Estimates, from a fitted model

Columns: ML-estimated highest optical phonon frequency [cm-1]; ML-estimated enthalpy of formation from the elements [eV/atom]
Rb3Cr0.95V0.05O8: 952 -1.29
Li3AgO2: 563 -1.56
GeS0.05Te0.95: 173 -0.22
lithium tetrafluoroaluminate: 687 -3.72
CaFeCl5: 362 -1.73
Cs2PbCl4: 176 -1.84
Tb3Nb3SiO14: 936 -3.39
Ca2NiSeO6: 791 -2.12